Output of a DFT surrogate for possibly hypothetical materials (not simulated directly).

Calculations on tetragonal Y$_{3}$Mg$_{51}$Sc$_{9}$Re$_{4}$Si$_{8}$ (No. 115) with ML-r²SCAN yield a ħω_p,min of 1.65 eV.